Estimated by a model fitted to DFT

Pm-3m TaIr3(100) on Im-3m Ra(100) | ML-r²SCAN+rVV10 | W_sep: 1.96 J m⁻²
I4/mcm RbN3(100) on Pnma CuSbS2(001) | ML-r²SCAN+rVV10 | W_sep: 0.41 J m⁻²
hexagonal Nb3Te4(10-10)/cubic RuAl(110) stack | ML-r²SCAN+rVV10 | W_sep: 1.9 J m⁻²
hexagonal Mg(10-10)/rhombohedral ZnSnF6(01-12) stack | ML-r²SCAN+rVV10 (remark: this method failed a lab check: work of separation) | W_sep: 3.47 J m⁻²
fcc Au(110)/rhombohedral RbHoSe2(0001) stack | ML-r²SCAN+rVV10 (remark: this method failed a lab check: work of separation) | W_sep: 0.43 J m⁻²
cubic PbSe(110)/orthorhombic InOF(101) stack | ML-r²SCAN+rVV10 | W_sep: 0.7 J m⁻²
tetragonal Nb4O5(201)/cubic V3Sb(111) stack | ML-r²SCAN+rVV10 | W_sep: 3.06 J m⁻²
cubic ScSe(100)/monoclinic Ga2S3(010) stack | ML-r²SCAN+rVV10 (remark: this method failed a lab check: work of separation) | W_sep: 0.84 J m⁻²
Fm-3m SrTe(100) on Pm-3m Ca3PN(100) | ML-r²SCAN+rVV10 | W_sep: 0.85 J m⁻²
D0a TaNi3(001)/rhombohedral CdCN2(11-20) stack | ML-r²SCAN+rVV10 (remark: this method failed a lab check: work of separation) | W_sep: 1.48 J m⁻²
cubic TiN(100)/cubic ScPd3(100) stack | ML-r²SCAN+rVV10 | W_sep: 2.17 J m⁻²
P4/mmm MnPt(001) on Pm-3m HfRu(100) | ML-r²SCAN+rVV10 | W_sep: 4.39 J m⁻²
tetragonal WB(001)/PbFCl-type BaHBr(001) stack | ML-r²SCAN+rVV10 (remark: this method failed a lab check: work of separation) | W_sep: 0.61 J m⁻²
Pm-3m TiIr3(100) on I4/m Hf5Te4(110) | ML-r²SCAN+rVV10 | W_sep: 2.79 J m⁻²
bcc V(100)/cubic ThN(100) stack | ML-r²SCAN+rVV10 | W_sep: 2.58 J m⁻²
Y(0001)–YOF(0001) interface | ML-r²SCAN+rVV10 (remark: this method failed a lab check: a work of adhesion's change between two substrates) | W_sep: 0.85 J m⁻²
trigonal TiSe2(0001)/cubic NaBr(100) stack | ML-r²SCAN+rVV10 (remark: this method failed a lab check: work of separation) | W_sep: 0.23 J m⁻²
AlB2-type YbSi2(10-11)/rhombohedral Pt3Te4(0001) stack | ML-r²SCAN+rVV10 | W_sep: 0.79 J m⁻²
fcc Pd(111)/rhombohedral PdCoO2(0001) stack | ML-r²SCAN+rVV10 | W_sep: 4.44 J m⁻²
orthorhombic SrGa2Te4(110)/orthorhombic Pb3O4(110) stack | ML-r²SCAN+rVV10 | W_sep: 0.59 J m⁻²
Pb(001)–LiTaO3(10−10) interface | ML-r²SCAN+rVV10 (remark: this method failed a lab check: a work of adhesion's change between two substrates) | W_sep: 0.38 J m⁻²
tetragonal TaP(101)/hcp Os(10-11) stack | ML-r²SCAN+rVV10 | W_sep: 5.17 J m⁻²
B2 TiTc(111)/CrB-type TaB(001) stack | ML-r²SCAN+rVV10 | W_sep: 5.07 J m⁻²
cubic TlBr(100)/cubic Si(110) stack | ML-r²SCAN+rVV10 | W_sep: 0.76 J m⁻²